Estimates, from a fitted model

For each compound: ML-estimated bandgap [eV]; ML-estimated thermal conductivity k [W/(m K)]
CsFeSe$_2$: 0.99 1.9
NaErMo2O8: 3.81 2.8
MgCd$_2$Cl$_6$: 6.02 1.6
Pr$_2$MoSe$_{1.8}$O$_{4.2}$: 1.64 2.6
CsY2K2H7O8: 5.64 1.6
Cs$_{0.9}$Rb$_{0.1}$Cu$_2$Cl$_3$: 4.24 0.30
Sr2AsClO4: 5.09 2.0
Gd$_{0.98}$Eu$_{0.01}$Tb$_{0.01}$Al$_{0.98}$Ga$_{0.02}$O$_3$: 7.07 5.3